According to ML-r2SCAN and r2SCAN+rVV10, monoclinic TlGeI3 (C2) has an ε_inf of 6.97.
According to ML-RPBE, the (01-12) surface of Ti3TaIr2 (P-3m1) has a ΔE_N (RPBE) of -2.48 eV.